Machine-learning estimates for materials that may not exist (not first-principles results):

We ran ML-r²SCAN+rVV10 on amorphous Sr0.74Hf0.26O1.26 (remark: a learned potential made the glass) and found that its mass density is 5.63 g/cm^3. When amorphous ZrAlOxNy (Zr:Al = 84:16, O:N = 18:82) is calculated with ML-r²SCAN+rVV10 (remark: a learned potential made the glass), the mass density is 5.28 g/cm^3. When amorphous B59Si41 oxynitride with 50% N is calculated with ML-r²SCAN+rVV10 (remark: a learned potential made the glass), the mass density is 2.23 g/cm^3. We ran ML-r²SCAN+rVV10 on amorphous SiAlOxNy (Si:Al = 91:9, O:N = 38:62) (remark: a learned potential made the glass) and found that its mass density is 2.87 g/cm^3. When amorphous In0.03Sb0.23Se0.74 is calculated with ML-r²SCAN+rVV10 (remark: a learned potential made the glass), the mass density is 4.95 g/cm^3. When amorphous B0.25Te0.31Se0.44 is calculated with ML-r²SCAN+rVV10 (remark: a learned potential made the glass), the mass density is 4.36 g/cm^3. We ran ML-DFT-r2SCAN on Ni0.45Au0.4Hf0.15 glass (remark: a learned potential made the glass) and found that its mass density is 14.40 g/cm^3. We ran ML-r²SCAN+rVV10 on amorphous Si49Mo33Al11Na7 oxide (remark: a learned potential made the glass) and found that its mass density is 3.23 g/cm^3.